Values estimated by a neural network for known or invented materials (not simulated directly).

[ML-r2SCAN + SOC] Ho₂S₃ (Pnma, #62): conduction band spin-splitting energy = 0.0 meV
[ML-r2SCAN + SOC] Sr₄OF₆ (P2₁2₁2₁, #19): conduction band spin-splitting energy = 0.0 meV